Machine-learning estimates for materials that may not exist (not calculations):

compound	symmetry	functional	calculated density [g/cc]
ZnRh2GeS6	P21	ML-r²SCAN+rVV10	4.92
HfZr2Si6	C2/m	ML-DFT (r2SCAN)	5.80